Machine-learning estimates, not calculations

zinc-blende SiGe in F-43m, substitutional O on the Si site as a nearest neighbour of As at a site normally held by Si, an ordered alloy by ML-estimated HSE06 → energy gain upon As_Si(+1) + O_Si(-2) → As_Si–O_Si(-1) 0.91 eV
α-quartz GeO2 in P3121, Al on Ge's site next to Be on Ge's site by ML-predicted HSE06 → complex binding energy for total charge -1 0.62 eV
rutile TiO2, complex of sulfur on the oxygen site and antimony in place of one titanium atom by surrogate HSE06 → energy lowering upon pairing, S_O(+4) + Sb_Ti(+1) → S_O–Sb_Ti(+5) -0.2 eV
4H-SiC, Pd on C's site next to Si on C's site by estimated HSE06 → binding energy (positive if they attract) (Pd_C(0) + Si_C(0) → Pd_C–Si_C(0)) 0.41 eV